# A fitted model's guesses for possibly hypothetical materials

1. V3Cu11Mo7 (P21/m): ML-r2SCAN meta-GGA estimated energy band gap 0.00 eV
2. NiRe2O8 (C2/m), (110) surface, from the bulk band edges: ML-HSE06 hybrid DFT E_vac − E_VBM 9.74 eV
3. Tc (P63/mmc), dilute Bi solute: ML-r2SCAN meta-GGA solution enthalpy referenced to the pure solute element 2.04 eV
4. 66.7ZnO·18.7In2O3·14.7Ga2O3 glass: ML-r2SCAN+rVV10 (remark: a learned potential made the glass) dens. 5.91 g/cc